| Crystal | Symmetry | System | Method | Remark | Result |
|---|---|---|---|---|---|
| MgAg3 | Pm-3m | (210) surface | ML-r2SCAN meta-GGA | - | vacuum work function 4.08 eV |
| non-crystalline InGeS (atomic ratio In:Ge:S = 22:20:58) | - | - | ML-r²SCAN+rVV10 | a learned potential made the glass | formation energy relative to the pure elements -0.44 eV per atom |